Machine-learning estimates, not calculations

Within surrogate HSE06, As at a site normally held by Mo as a nearest neighbour of one P atom in place of a host S atom in molybdenite (MoS2) (space group P63/mmc) is found to have a binding energy (positive if they attract) (As_Mo(0) + P_S(-1) → As_Mo–P_S(-1)) of 0.42 eV.